{"compound": "non-crystalline (HfO2)0.529(La2O3)0.25(Ta2O5)0.221", "method": "ML-r2SCAN with HSE06's shift", "remark": "a learned potential made the glass; this method failed a lab check", "estimated Tauc gap [eV]": 5.11}